Formula  Theory  Ideal work of separation (unrelaxed) [J m⁻²]
monolayer ZrS2 on NiSi2(110)  ML-r2SCAN+rVV10  0.4
monolayer palladium disulfide supported on iridium(110)  ML-r2SCAN+rVV10  2.7
monolayer BiOI on Pd(110)  ML-r2SCAN+rVV10  1.1
monolayer HfSe2 on Y(10-10)  ML-r2SCAN+rVV10  2.1